Estimates for ideal, clean interfaces

Crystal  Functional  Remark  W_sep [J/m2]
Cr2AlC(10-10) [P6_3/mmc] grown on Co(0001) [P6_3/mmc]  surrogate r2SCAN+rVV10  -  2.7
Fd-3m Si(100) on P63/mmc BaAgP(10-10)  surrogate r2SCAN+rVV10  -  1.4
Y3Ge5(010) [Fdd2] grown on YPO4(100) [I4_1/amd]  surrogate r2SCAN+rVV10  this method failed a lab check: work of separation  0.9
NbB(001) [Cmcm] grown on VNi3(112) [I4/mmm]  surrogate r2SCAN+rVV10  -  4.9
Ta2Ni(101) [I4/mcm] grown on Ti2AlC(0001) [P6_3/mmc]  surrogate r2SCAN+rVV10  -  4.4
Cu2ZnGeS4(110) [I-42m] grown on Te(10-10) [P3_121]  surrogate r2SCAN+rVV10  -  0.4
Ga(010) on a B-ended ScB2(11−21) (aluminium diboride type) substrate  surrogate r2SCAN+rVV10  this method has passed no lab check, and failed one on pairs that react  2.5
P4/nmm Bi2OS2(001) on P4/nmm SrTiN2(001)  surrogate r2SCAN+rVV10  -  0.9
Pm-3m NbIr3(110) on Ibam Ba2ZnAs2(010)  surrogate r2SCAN+rVV10  this method failed a lab check: work of separation  2.2
P-1 CaGe2O5(100) on I-42d CuInS2(103)  surrogate r2SCAN+rVV10  -  0.7
Ir(001) on an Al-ended Ti3AlC2(0001) (312 MAX type) substrate  surrogate r2SCAN+rVV10  this method has passed no lab check, and failed one on pairs that react  5.7
LiTl(100) [Pm-3m] grown on Pt(100) [Fm-3m]  surrogate r2SCAN+rVV10  -  3.5
SrSn(111) [Cmcm] grown on Ca3SiO(100) [Pnma]  surrogate r2SCAN+rVV10  this method failed a lab check: work of separation  0.9
Fm-3m Cu(111) on Pnnm PtGe2(110)  surrogate r2SCAN+rVV10  -  2.1
Co2FeSi(100) [Fm-3m] grown on ScS(100) [Fm-3m]  surrogate r2SCAN+rVV10  -  2.2
Cu3Al(001) [Pmmn] grown on Al(111) [Fm-3m]  surrogate r2SCAN+rVV10  -  2.8